We used a machine-learned model to estimate what the named method would give for every value below; these are not calculations or measurements. Some random noise has been added.

The table lists the ML-predicted HSE06 neutral-state binding energy for substitutional Ni on the Mo site adjacent to a single Ti atom replacing Mo in bulk 2H-MoS2 as 0.4 eV.
Here the pair dissociation energy (energy needed to split the neutral pair into isolated neutral defects) for C at a site normally held by N next to one B atom in an interstitial position in wurtzite GaN is given by ML-predicted HSE06 as 3.8 eV.
The entry for Sn substituting for Hf in the first coordination shell of an extra W atom between lattice sites in HfO2 (P21/c) records the ML-predicted HSE06 complex binding energy (sum of the two neutral formation energies minus that of the neutral pair) as 1.2 eV.
ML-predicted HSE06 | an extra Cu atom on the monolayer next to vanadium on the Te sublattice in monolayer MoTe2 | pair binding energy (energy of the isolated neutral defects minus that of the neutral pair) | 2.2 eV
System: Sn on the Hf sublattice and Te on the O sublattice in adjacent positions in the polar orthorhombic HfO2 lattice (remark: all defects neutral); functional: ML-predicted HSE06; pair binding energy: 1.64 eV.
Evaluating the defect-pair binding energy (all species neutral, positive for attraction) for the first-neighbour pair formed by a single Fe atom replacing W and an empty W lattice site in monolayer WSe2 with ML-predicted HSE06 gives 0.9 eV.
The pair dissociation energy (energy needed to split the neutral pair into isolated neutral defects) for fluorite CeO2 containing Ta occupying one Ce site and an interstitial Zr atom as nearest neighbours, according to ML-predicted HSE06, is 1.57 eV.
In this work, the binding energy (energy released when two neutral defects form a neutral pair) for one Br atom in place of a host O atom in the first coordination shell of substitutional N on the O site in Hf0.5Zr0.5O2 in hafnia's polar orthorhombic form, with Hf and Zr in alternate (001) planes at the ML-predicted HSE06 level is 3.7 eV.
ML-predicted HSE06 predicts the pair dissociation energy (energy needed to split the neutral pair into isolated neutral defects) for Re occupying one La site and the N_O substitutional defect in adjacent positions in the rhombohedral LaAlO3 lattice to be about 1.17 eV.
According to ML-predicted HSE06, the pair dissociation energy (energy needed to split the neutral pair into isolated neutral defects) for Te at a site normally held by O and a single Bi atom replacing Hf on neighbouring sites in HfZrO4 (Pc) equals 1.1 eV.
The table lists the ML-predicted HSE06 neutral-pair binding energy for Fe occupying one In site paired with the Sb_As substitutional defect at nearest-neighbour distance in In0.5Ga0.5As, with In and Ga in alternate (001) planes (the real alloy is mostly random) as 0.5 eV.
